Q: What does ML-r2SCAN+rVV10 give for V₆C₅ (0001) on a RbO (011) substrate, lattice match 2 (remark: this method failed a lab check)?
A: The work of separation is 0.55 J/m2.

Task: estimate the ML-r2SCAN with HSE06 band edges result for an oxygen-on-sodium antisite in NaNd₂IrO₆ in P2₁/c (remark: further charges may be stable; 4f levels left out).
Answer: (+/0) CTL above the VBM 0.75 eV